Machine-learning estimates, not calculations

With estimated HSE, we obtain for the (Y_Si–Si_i) defect complex in beta-Si3N4 (space group P6_3/m) (remark: shallow levels aren't counted) a (1+/0) defect level above the top of the valence band of 3.51 eV.
With ML-HSE, we obtain for the (H_i–K_i) defect complex in quartz (SiO2) (space group P3_221) (remark: shallow levels aren't counted) a (2+/0) defect level above the top of the valence band of 3.71 eV.
With estimated HSE, we obtain for the (Na_In–P_i) defect complex in zinc-blende InP (space group F-43m) (remark: shallow levels aren't counted) a (2+/1+) defect level above the top of the valence band of 0.13 eV.
Calculations on Li on Zr's site next to interstitial Cr in monoclinic ZrO2 (space group P21/c) with ML-HSE (remark: shallow levels aren't counted) yield a (2+/0) defect level above the top of the valence band of 1.08 eV.